Surrogate-model predictions for materials that may not exist (not first-principles results).

formula & theory & valence-band edge of NiWO$_4$ above that of ZrSiO$_4$ [eV] \\
\hline
monoclinic NiWO$_4$ (010)/zircon-type ZrSiO$_4$ (100) stack & ML-r²SCAN+rVV10 with HSE06 band edges & 0.95 \\